Throughout this document, values are a machine-learned model's estimates of what the named functional would produce, not calculations or measurements. Some random noise has been added.

With exchange and correlation described by estimated HSE06, the pair binding energy (neutral pair from neutral constituents, positive if bound) for a defect pair of a Zn monovacancy and interstitial vanadium in zinc telluride is 3.98 eV.
Within estimated r2SCAN, the segregation energy for one bismuth atom in place of a host Ge atom where BaSi (relaxed from COD 2311051) meets Ge(111) (remark: an idealized interface) comes to -2.0 eV.
Checked the estimated r2SCAN bulk-to-interface segregation energy for an interface between CaGe (CrB type) and Ge(001) containing the nitrogen interstitial (remark: an idealized interface) and got about -3.0 eV.
We report the estimated HSE06 binding energy (positive if they attract) (between neutral defects) for a lithium–silver defect pair (Li<sub>Si</sub>–Ag<sub>Si</sub>) in zinc-blende Si<sub>0.5</sub>Ge<sub>0.5</sub> (ordered alloy structure) as about 0.6 eV.
Our estimated r2SCAN estimate of the interfacial segregation energy for an extra manganese atom between lattice sites in the interfacial region of Hf/Ge(110) (remark: an idealized interface) is -2.5 eV.
For reference, the estimated r2SCAN relaxed film-substrate work of separation for VC(110) covered first with 1.1e15 atoms/cm² of sulfur and then with RuAl(110) (remark: not checked against measurements) is 1.1 J/m².
The value we adopt for the estimated r2SCAN interface segregation energy (lowest-energy interface site minus semiconductor bulk site) of substitutional phosphorus at the junction of YPd<sub>3</sub> (relaxed from COD 1522384) and Si(001) (remark: an idealized interface) is about -1.0 eV.
The estimated HSE06 data give the association energy (positive = bound) for neutral defects for the Au_Al–Sr_Al center in rhombohedral perovskite lanthanum aluminum oxide as about 1.0 eV.
